| crystal | space group | case | functional | remark | result |
|---|---|---|---|---|---|
| AlGaAs (12.5% Al)/InGaAs (31.25% In) heterostructure, (110) orientation, at the in-plane lattice constant of GaAs | - | - | ML-HSE06 with spin–orbit coupling | this method failed a lab check | valence band offset (first layer relative to the second layer) -0.24 eV |
| Al (110) contact to 1L-HfS₂ | - | - | ML-r2SCAN+rVV10 with HSE06 band edges | this method failed a lab check | Schottky barrier height for electrons 0.26 eV |
| glassy Zr₀.₄₃Hf₀.₂₄Si₀.₂₃La₀.₁O₁.₉₅ | - | - | ML-r2SCAN+rVV10 | a learned potential made the glass | elastic modulus (E) 113 GPa |
| amorphous SiO₂/HfO₂ gate stack with 75% Na–25% Ge oxide dipole layer | - | - | ML-DFT (r2SCAN) | a learned potential made the glass; this method failed a lab check; the HfO2 is largely crystalline | threshold voltage shift -1.225 V |
| Ca₈Mg₄Zn₉Ru | R3̄m | - | ML-DFT (r2SCAN) | - | rigidity modulus 23.9 GPa |
| SeAs₂ | Pna2₁ | at 300 K | ML-r2SCAN+rVV10 | - | lattice thermal conductivity κ_l in the absence of isotopic disorder 2.17 W m-1 K-1 |
| (101̄) Tl₃CeO₆ surface | Cc | - | ML-DFT (r2SCAN) | - | surface energy γ 0.62 J m-2 |
| Fe₂Ag₉BiH₆Br₆F₁₂ | C2 | - | ML-hybrid DFT (HSE06) | - | estimated band gap 2.01 eV |
| Ca8La7YCo7Pd | Cmcm | - | ML-DFT (r2SCAN) | - | rigidity modulus 15.1 GPa |
| CdCu₂Te₂Pd₂ | C2 | - | ML-r2SCAN+rVV10 | - | plasma frequency 2.87 eV |
| (010) ScNb₃B₄ surface | Cmmm | - | ML-RPBE | - | E_ad of O using RPBE -2.44 eV |
| VFeGe | Cmcm | - | ML-DFT (r2SCAN) | - | bulk resistivity at room temperature 68 μΩ·cm |